crystal & space group & case & theory & remark & result \\
\hline
Cu(001)/CdF2(110) (fluorite structure) & - & - & ML-r2SCAN+rVV10 with HSE06 band edges & - & electron barrier 0.69 eV \\
a-Ge0.54B0.41Si0.05O1.795 & - & - & ML-r²SCAN & a learned potential made the glass & static dielectric constant 4.71 \\
C22H28MgP2F10 & P-1 & - & ML-r2SCAN+rVV10 & - & hole mass 11.5 m_e \\
Mo8TcO15 & P3m1 & - & ML-r2SCAN+rVV10 & - & energy of formation -1.89 eV per atom \\
amorphous Sn75As15W10 oxide & - & - & ML-r2SCAN with HSE06's shift & a learned potential made the glass; this method failed a lab check & estimated Tauc gap 2.98 eV \\
SrCa3Be8Al8N16(10-2) surface & P2_1/m & - & ML-r²SCAN & - & surface energy 1.49 J/m² \\
interface between Ta3Ba and HfO2, with 7 interfacial O atoms per nm² & - & - & ML-r²SCAN & a learned potential made the glass; this method failed a lab check & effective work function 3.33 eV \\
YTiO2N & P6_3cm & - & ML-r²SCAN & - & bulk modulus 186 GPa \\
Y2ScVO6 & R3 & - & ML-r²SCAN & - & bulk modulus 169 GPa \\
MgGe3(001) surface & I4/mmm & - & ML-r2SCAN+rVV10 & - & surface energy 0.70 J/m² \\
La3GeN(310) surface & Pm-3m & - & ML-RPBE & - & adsorption energy of H by RPBE -0.70 eV \\
Mg2Tl2Cd6Te11 & I-4m2 & - & ML-r2SCAN and r2SCAN+rVV10 & - & static permittivity 12.2 \\
a-Al0.55Y0.45O1.5 & - & - & ML-r2SCAN+rVV10 & a learned potential made the glass & density 4.16 g/cm³ \\
C10H10O5Pb & P-1 & - & ML-r2SCAN+rVV10 & - & bulk modulus 19.7 GPa \\
Cu7GaAl6O14 & R-3 & - & ML-r²SCAN & - & hole mass 5.1 m_e \\
BaSr2Sb2O8 & R-3m & - & ML-r²SCAN & - & energy of formation -2.33 eV per atom \\
cubic NdSe(100)/cubic SrPd2(100) interface & - & - & ML-r2SCAN+rVV10 & this method failed a lab check & work of separation 1.58 J/m² \\
Mo2Fe2NiSi & P-1 & - & ML-r²SCAN & - & energy of formation -0.16 eV per atom \\
Ba2GaGeN & P21/m & Tm on Ba's site & ML-r2SCAN+rVV10 with HSE06 band edges & further charges may be stable; 4f levels left out & transition level above valence band (+1/0) 0.35 eV \\
Fr3Cs3Rb6Ni2Br16 & R-3m & - & ML-r2SCAN+rVV10 & - & mean electron mass 18.6 electron masses \\
LiMg4ZrScS8 & P2/m & Mg vacancy & ML-HSE06 & further charges may be stable & transition level above valence band (0/-1) 0.47 eV \\
Cu3AsS4 & Pmn21 & As and Cu on each other's sites, charge: 0 & ML-r²SCAN & - & energy to exchange two nearby atoms 1.96 eV \\
a-WScLiOxNy (W:Sc:Li = 55:31:14, O:N = 52:48) & - & - & ML-r2SCAN+rVV10 & a learned potential made the glass & density 6.49 g/cm³ \\
K9TiSn2H6N3O9 & P-1 & at 300 K & ML-r²SCAN & - & isotopically pure lattice thermal conductivity 0.89 W/(m K) \\
RuPt2 & I4/mmm & Ru and Pt on each other's sites, charge: 0 & ML-r²SCAN & - & energy to exchange two nearby atoms 0.29 eV \\
Ca3Ru on amorphous HfSiO4 & - & - & ML-r²SCAN & a learned potential made the glass & unrelaxed work of separation 2.48 J/m² \\
a-Zr0.37Sn0.32La0.31O1.845 & - & - & ML-r2SCAN+rVV10 & a learned potential made the glass & Young's modulus 110 GPa \\
barium sulphite & R3m & O-site vacancy, in the growth that favours it most & ML-r2SCAN with HSE06 band edges & further charges may be stable & formation energy with Fermi level in mid gap 1.14 eV \\
Sr2CaZn & P4/mmm & neutral Ca-site vacancy, Ca-rich & ML-r²SCAN & - & defect formation energy 0.93 eV \\
SrTiO3/LaxBi1−xScO3 (x = 0.5) heterojunction (substrate: GdScO3(001)) & - & - & an ML model of a dielectric-dependent hybrid+SOC & this method failed a lab check & hole barrier from the first layer into the second -0.54 eV \\
Cs4ScTl6SeCl11 & P3 & - & ML-r2SCAN+rVV10 & - & estimated band gap 2.78 eV \\
Ho2C2Se & C2/c & - & ML-r²SCAN & - & shear modulus 47.4 GPa \\